Within ML-r2SCAN+U shifted to the HSE06 gap, ZnTi3O7 (Pnma) is found to have a birefringence at long wavelengths of 0.09.

the Si₁₋ₓGeₓ (x = 0.03125)/InₓAl₁₋ₓP (x = 0.25) interface on Si₀.₅Ge₀.₅(001) was studied in ML-HSE06 + spin-orbit coupling, where its estimated first layer's gap equals 0.9 eV.

Y₃MgSn₂ (#71) was studied in ML-r²SCAN, where its permittivity at 633 nm (ε1) equals 5.

Within ML-r2SCAN with HSE06 band edges, Cl on O's site in CaGe4O9 (C2) (in the growth that favours it most) (remark: further charges may be stable) is found to have a formation energy with Fermi level at valence band top (charge -1) of 6.4 eV.

Within ML-r2SCAN+rVV10 shifted to the HSE06 gap, RbAg2RuCl6 (R-3) is found to have an onset of direct absorption at 10 per μm of 2.9 eV.

Within ML-r²SCAN, Ca₂SiTe₂PdO₁₂ (#5) is found to have a highest polar longitudinal frequency of 811 cm-1.

Rb₃Np₃Cd₂CuO₁₈ (#161) was studied in ML-r2SCAN shifted to the HSE06 gap, where its Abbe number equals 13.

La₂PtAgGa₄ (#38) was studied in ML-r²SCAN, where its interband ε2 (0.5 eV) equals 49.